Neural-network predictions for possibly hypothetical materials

hexagonal La$_{2}$HTe$_{2}$F [P$\bar{6}$m2, No. 187]; ML-DFT (r2SCAN); formation energy: -2.27 eV/atom
CoNi3Be5 [P3m1]; ML-r2SCAN, quasi-harmonic to first order; mean linear thermal expansion at 300 K by r2SCAN: 9.4 10⁻⁶/K
single-layer BiOCl/Cu(100); ML-r2SCAN+rVV10 with HSE06 band edges (remark: this method failed a lab check); electron barrier: -0.37 eV
Rb3AuTe [P21/m, No. 11]; ML-DFT (r2SCAN) (remark: without LO-TO splitting); highest zone-center phonon frequency: 133 cm-1
TbHg(100) [Pm$\bar{3}$m]/MgTe(11$\bar{2}$0) [P6$_{3}$mc] interface; ML-r2SCAN+rVV10 (remark: this method failed a lab check); work of separation: 1.40 J/m²
cubic Cu$_{3}$Mn$_{3}$Te$_{2}$O$_{12}$ [I2$_{1}$3, No. 199]; ML-r2SCAN+U; hole mass: 9.2 m_e
Pd$_{5}$In$_{3}$ deposited on c-BN(110); ML-DFT (r2SCAN); interface energy: 3.88 J/m²
monoclinic AgH$_{2}$F$_{3}$ [C2/c, No. 15], Ag-on-F antisite; ML-r2SCAN with HSE06 band edges (remark: further charges may be stable); transition level above valence band (+1/0): 2.40 eV
(010)-oriented orthorhombic PbSnS$_{2}$ surface [Pmc2$_{1}$, No. 26]; ML-DFT (r2SCAN); ionization energy: 4.64 eV
trigonal Ga$_{2}$SbAs$_{3}$ [P3$_{1}$, No. 144], neutral missing Sb atom, Sb-rich; ML-DFT (r2SCAN); formation energy: 1.88 eV
MgMoO$_{4}$(010) [C2/m]/Pt$_{2}$Si$_{3}$(0001) [P6$_{3}$/mmc] interface; ML-r2SCAN+rVV10 (remark: this method failed a lab check); work of separation: 0.89 J/m²
In2ICl5 [P21/m], (010) surface; ML-DFT (r2SCAN); ionization energy: 7.47 eV
tetragonal Tb$_{2}$PdAl$_{4}$Pt$_{2}$ [I4/mmm, No. 139]; ML-DFT (r2SCAN) (remark: 4f levels left out); estimated band gap: 0.00 eV
monoclinic MgRuTeO$_{6}$ [C2/c, No. 15]; ML-DFT (r2SCAN); estimated band gap: 0.44 eV
Gd4Zn4Ga8O23 [I212121]; ML-DFT (r2SCAN); formation energy: -2.37 eV/atom
monoclinic ZnSiN$_{3}$H$_{6}$I$_{3}$ [Cc, No. 9]; ML-r2SCAN and r2SCAN+rVV10; static dielectric constant: 5.65
orthorhombic Sc$_{4}$SnGeC [Cmcm, No. 63]; ML-DFT (r2SCAN); estimated band gap: 0.00 eV
(10$\bar{1}$)-oriented monoclinic Y$_{2}$ZrNbN$_{4}$ surface [P2/m, No. 10]; ML-DFT (r2SCAN); work function: 1.82 eV
monoclinic Y$_{3}$PdAu$_{2}$ [Cm, No. 8]; ML-DFT (r2SCAN); formation energy: -0.91 eV/atom
(110)-oriented orthorhombic LiHg$_{2}$BO$_{4}$ surface [Pmn2$_{1}$, No. 31], from the bulk band edges; ML-DFT (r2SCAN); ionization energy: 5.87 eV
tetragonal Cu$_{3}$Ni$_{3}$Ag$_{2}$F$_{13}$ [I422, No. 97]; ML-r2SCAN+U+rVV10; plasma frequency: 0.52 eV
Mg2Ag5In2 [Amm2], (111) surface; ML-DFT (r2SCAN); work function: 4.12 eV
In$_{0.25}$Al$_{0.75}$As$_{0.625}$P$_{0.375}$/InP heterostructure on GaAs$_{0.375}$Sb$_{0.625}$(001); ML-HSE06 + SOC (remark: this method failed a lab check); electron barrier from the first layer into the second: -0.35 eV
stack with a mixed oxide of gadolinium (75%) and vanadium (25%) between amorphous SiO$_{2}$ and amorphous HfO$_{2}$; ML-DFT (r2SCAN) (remark: a learned potential made the glass; this method failed a lab check; the HfO2 is largely crystalline); threshold shift: -0.342 V